Output of a DFT surrogate for real and hypothetical materials (not calculations):

Formula, Method, Remark, Unrelaxed work of separation [J/m²]
interface between crystalline Ti3MoN4 and hafnium silicate, ML-r²SCAN, a learned potential made the glass, 1.04